These calculated values have been blurred a little, so none is exact

1. wurtzite aluminum nitride [#186], pair made of a B dopant on an Al site and an O dopant on a N site: approximate HSE06 (+1/0) donor level above the valence band 4.65 eV
2. hafnon (hafnium silicate), pair made of a La dopant on a Hf site and a La dopant on a Hf site: approximate HSE06 (+1/0) donor level above the valence band 0.24 eV
3. 4H-silicon carbide, pair made of a Cl dopant on a C site and a vacancy on the C sublattice: approximate HSE06 (remark: Cl_C–v_C(+1) has rearranged away from the named sites; Cl_C–v_C(0) has rearranged away from the named sites) (+1/0) donor level above the valence band 2.49 eV
4. monoclinic hafnium oxide, pair made of a Mg dopant on a Hf site and a Si dopant on a Hf site: approximate HSE06 (remark: the host may rearrange around Mg_Hf–Si_Hf(+1); a lower state of Mg_Hf–Si_Hf(+1) may be missing; the host may rearrange around Mg_Hf–Si_Hf(0)) (+1/0) donor level above the valence band 0.45 eV
5. α-quartz germanium dioxide, interstitial P diffusion, +5 charge state: approximate HSE06 ΔEm ([0 0 1] direction) 2.09 eV
6. ZnSe [F-43m], Cu migration by the interstitial mechanism, zinc-blende, charge +1: approximate HSE06 three-dimensional migration energy 0.78 eV
7. YF3 [Pnma], Na migration by the interstitial mechanism, orthorhombic, charge +1: approximate r2SCAN ΔEm ([0 1 0] direction) 1.04 eV
8. hexagonal boron nitride, interstitial Br diffusion, -1 charge state: approximate r2SCAN ΔEm for migration in the (0 0 1) plane 0.56 eV
9. c-silicon, pair made of substitutional Al and interstitial Fe: approximate HSE06 (remark: at or just beyond a band edge in HSE06) acceptor ionization energy (0/-1) 1 eV
10. wurtzite zinc oxide, migration of the F_{O}–V_{O} pair, +3 charge state: approximate r2SCAN (remark: The guest and the vacancy have formal charges of one sign, so they may repel, and be kept together only by the definition; The lowest form's or the saddle's largest moves, in the smaller cell and then in HSE06, add up to over 0.8 Å, so HSE06's value is less sure) ΔEm for migration in the (0 0 1) plane 1.01 eV
11. rutile SnO2 [P42/mnm], F on O's site next to a vacancy of O: approximate HSE06 association energy for (F_{O}–V_{O})⁺³ formed from F_{O}⁺¹ + V_{O}⁺² (isolated defects minus complex) -0.7 eV
12. cubic boron arsenide, pair made of a C dopant on an As site and a Si dopant on an As site: approximate HSE06 association energy for (C_{As}–Si_{As})⁻² formed from C_{As}⁻¹ + Si_{As}⁻¹ (isolated defects minus complex) -0.53 eV
13. cubic diamond (carbon), pair made of substitutional N and a C interstitial: approximate HSE06 association energy for (N_{C}–C_{i})⁰ formed from N_{C}⁰ + C_{i}⁰ (isolated defects minus complex) 5.54 eV
14. bixbyite In2O3 [Ia-3], Zn on In's site next to Zn on In's site: approximate HSE06 (remark: the host may rearrange around Zn_In–Zn_In(+1)) (+1/0) donor level above the valence band 0.33 eV
15. zinc blende ZnTe, pair made of an Al dopant on a Zn site and a Cl dopant on a Te site: approximate HSE06 (remark: the host may rearrange around Al_Zn–Cl_Te(0); Al_Zn–Cl_Te can rearrange into a lower defect; the host may rearrange around Cl_Te(-1)) association energy for (Al_{Zn}–Cl_{Te})⁰ formed from Al_{Zn}⁺¹ + Cl_{Te}⁻¹ (isolated defects minus complex) 0.34 eV
16. quartz (silica) [#154], pair made of a C dopant on a Si site and a vacancy on the Si sublattice: approximate HSE06 (remark: C_Si–v_Si(0) may not be converged; C_Si–v_Si can rearrange into a lower defect) association energy for neutral defects (isolated defects minus complex) 0.81 eV